WCaSrBaO6 in F-43m by ML-HSE06 => predicted band gap 4.20 eV
SnSb2O6(OH)2 in C2/m by ML-HSE06 => predicted band gap 3.14 eV
In2CuAgS4 in R3m by ML-DD-RSH-CAM with spin-orbit coupling => predicted band gap 1.13 eV
PbHf4Sr23O32 in Cmmm by ML-HSE06 => predicted band gap 4.00 eV
In11AlN12 in Cm by ML-GW (G₀W₀@r2SCAN) => predicted band gap 0.90 eV
CuMg5Br12 in C2/m by ML-HSE06 => predicted band gap 2.37 eV
Ag2KSbS3 in P-1 by ML-HSE06+D3 => predicted band gap 2.48 eV
SnSbF7 in P-1 by ML-HSE06 => predicted band gap 4.86 eV
C12Cl2Br2F8 in P21/c by ML-G0W0 with spin-orbit coupling => predicted band gap 5.57 eV
GeNb2Mo4S12 in Pnnm by an ML model of an optimally tuned hybrid with spin-orbit coupling => predicted band gap 1.12 eV
Pd2CaSb2 in Imm2 by ML-HSE06 => predicted band gap 0.00 eV
Mo2Zn3N4 in P3m1 by ML-HSE06 => predicted band gap 0.00 eV
HgCs2Se in P2_1/m by ML-HSE06 => predicted band gap 1.96 eV
Cu4ZrSeS4O2 in P2_1 by ML-HSE06 => predicted band gap 0.00 eV
GdLaSb2O8 in I-4 by ML-HSE06 => predicted band gap 4.40 eV
Cd3RaO4 in P-62c by ML-HSE06 => predicted band gap 1.65 eV